Estimates for ideal, clean interfaces

estimated r²SCAN+rVV10 gives the palmierite-type Ba₃V₂O₈ (0001)/hexagonal AgCoO₂ (0001) interface a W_sep of 1.27 J/m². estimated r²SCAN+rVV10 predicts that the orthorhombic perovskite SrNbO₃ (010)/CuAu-I-type MnPt (001) interface has a W_sep of 3.35 J/m². estimated r²SCAN+rVV10 gives the tetragonal TaO₂ (110)/tetragonal Sn (101) interface a W_sep of 0.97 J/m². estimated r²SCAN+rVV10 predicts that the orthorhombic Ru₅Si₃ (110)/L-Mg₂NF (101) interface (remark: this method failed a lab check: work of separation) has a W_sep of 1.64 J/m². estimated r²SCAN+rVV10 predicts that the tetragonal Nb₅Se₄ (100)/monoclinic HgCdO₂ (111̄) interface (remark: this method failed a lab check: work of separation) has a W_sep of 1.22 J/m². estimated r²SCAN+rVV10 gives the TiAl3-type NbGa₃ (101)/hexagonal Mg (0001) interface a W_sep of 1.92 J/m². estimated r²SCAN+rVV10 predicts that the ZrSi (111) (FeB type)/Bi (0001) interface (remark: this method has passed no lab check, and failed one on pairs that react) has a W_sep of 0.91 J/m². estimated r²SCAN+rVV10 predicts that the orthorhombic Ta₃S₂ (010)/TiSi₂ (111) (Fddd) interface has a W_sep of 0.64 J/m². estimated r²SCAN+rVV10 predicts that the PtSi (210) (MnP type)/Ag (001) interface (remark: this method has passed no lab check, and failed one on pairs that react) has a W_sep of 1.98 J/m². estimated r²SCAN+rVV10 predicts that Fm-3m Pt(100) on P6/mmm YSi2(10-10) has a W_sep of 5.6 J/m². estimated r²SCAN+rVV10 predicts that the monoclinic ScAl₃N₄ (010) [wurtzite (11-20)]/trigonal GeO₂ (101̄0) interface has a W_sep of 2.91 J/m². estimated r²SCAN+rVV10 gives the tetragonal BiOF (001)/rhombohedral KPrO₂ (101̄4) interface a W_sep of 0.9 J/m². estimated r²SCAN+rVV10 gives I4/mcm Ir3Si(001) on Pa-3 SrN2O6(100) (remark: this method failed a lab check: work of separation) a W_sep of 1.8 J/m². estimated r²SCAN+rVV10 gives the cubic TlBr (110)/orthorhombic Sr₃As₄ (010) interface a W_sep of 0.79 J/m². estimated r²SCAN+rVV10 predicts that the bct In (101)/cubic SrHg (111) interface has a W_sep of 1.33 J/m². estimated r²SCAN+rVV10 gives Fe(110) on BaF2(110) (fluorite structure) (remark: this method failed a lab check: a work of adhesion's change between two substrates) a W_sep of 0.51 J/m². estimated r²SCAN+rVV10 predicts that the cubic TiC (100)/cubic TiRu (100) interface has a W_sep of 5.01 J/m². estimated r²SCAN+rVV10 predicts that the MoC (101̄1) (tungsten carbide type)/Sb (0001) interface (remark: this method has passed no lab check, and failed one on pairs that react) has a W_sep of 1.54 J/m². estimated r²SCAN+rVV10 gives the D0a Cu₃Al (001)/hexagonal LaCu₂ (0001) interface a W_sep of 2.81 J/m². estimated r²SCAN+rVV10 predicts that Cmce CoGe2(111) on Fm-3m Rh2P(100) has a W_sep of 4.07 J/m². estimated r²SCAN+rVV10 predicts that the cubic HfO₂ (111)/orthorhombic Cu₂ZnSiS₄ (010) interface has a W_sep of 0.73 J/m². estimated r²SCAN+rVV10 predicts that the orthorhombic V₃B₄ (110)/3C-Ag (111) interface has a W_sep of 2.43 J/m². estimated r²SCAN+rVV10 predicts that the face-centered cubic Pd (111)/B1 LiH (100) interface (remark: this method failed a lab check: work of separation) has a W_sep of 1.69 J/m². estimated r²SCAN+rVV10 predicts that P-3m1 Ta2C(0001) on P63/mmc Ti3AlC2(0001) has a W_sep of 5.46 J/m².